Learned estimates of DFT results for possibly hypothetical materials (not calculations):

Ta$_{4}$Ga$_{5}$Ge in P4/mmm, tetragonal was studied in ML-DFT-r2SCAN, where its ε$_{2}$ at 1.5 eV excluding the intraband (Drude) term equals 30.6. Cs$_{2}$Rb$_{4}$V$_{3}$Au$_{3}$S$_{12}$ in P2$_{1}$/c, monoclinic was studied in ML-r2SCAN+SOC, where its band gap E$_{g}$ including spin-orbit coupling (r2SCAN) equals 1.50 eV. Ca$_{8}$Ir$_{2}$In in C2/m, monoclinic was studied in ML-DFT-r2SCAN, where its P(E$_{F}$) equals 3 %. Ni(001) on a ScB$_{2}$(10−11) (aluminium diboride type) substrate was studied in ML-r2SCAN+rVV10 (remark: this method failed a lab check), where its Young's contact angle equals 64 degrees. AgPSe in Cmc2$_{1}$, orthorhombic was studied in ML-DFT-r2SCAN, where its largest thickness-shear coupling k² equals 1.6 %. Within ML-DFT-r2SCAN, Ca$_{11}$Ni$_{4}$Si$_{6}$ in C2/m, monoclinic is found to have a position of the lowest plasmon resonance of 12.7 eV. Within ML-r2SCAN shifted to the HSE06 gap, SmEuC2N4Cl2 in P21/m is found to have an optical birefringence (λ → ∞) of 0.65. La3InSe6 in Cmc21 was studied in ML-DFT-HSE06, where its predicted smallest valence-to-conduction band separation at the same k-point equals 2.57 eV. Within ML-r2SCAN+rVV10, IrNbBi$_{4}$ in P2/m, monoclinic is found to have a C12 of 42 GPa. SrZnHf$_{2}$N$_{4}$ in Cmcm, orthorhombic was studied in ML-DFT-r2SCAN, where its ρ equals 9.06 g cm⁻³. Within ML-r2SCAN+rVV10, BaTiSiTaO$_{x}$ glass (Ba:Ti:Si:Ta = 70:13:10:7) (remark: a learned potential made the glass) is found to have an average cation CN of 6.03. Within ML-DD-RSH-CAM, an oxygen vacancy defect in SrO$_{2}$ in C2/c, monoclinic (remark: further charges may be stable) is found to have a (0/-) defect level below the bottom of the conduction band of 3.48 eV.